# Surrogate-model predictions (not simulated directly)

According to ML-DFT-r2SCAN, La2BiInO6 (P21/c) has an effective hole mass of 1.3 m0.
At the ML-RPBE level, the (20-1) surface of Sr6IrN (C2/m) shows a CH3 adsorption energy (RPBE) of 0.4 eV.
According to ML-DFT-r2SCAN, Nb8AlGe7As8 (P-4m2) has a formation energy from the elements of -0.5 eV/atom.
According to ML-r2SCAN+rVV10, ZnTe(111)B [F-43m] on top of PdAs2(100) [Pa-3] (remark: this method failed a lab check) has a work of interfacial separation of 0.9 J m-2.
According to ML-DFT-r2SCAN, CaGe/ZnS(001) has an energy per unit interface area of -1.2 J m-2.
At the ML-r2SCAN+rVV10 level, TiTe2(0001) [P-3m1] on top of Ir2P(100) [Fm-3m] (remark: this method failed a lab check) shows a work of interfacial separation of 2.1 J m-2.
At the ML-DFT-r2SCAN level, an amorphous SiO2/HfO2 gate stack with 50% La–50% Yb oxide dipole layer (remark: a learned potential made the glass; this method failed a lab check; the HfO2 is largely crystalline) shows a threshold voltage shift of -0.47 V.
According to ML-r2SCAN+rVV10, CsRbSiTe2S (C2/m) has an effective hole mass of 1.7 m0.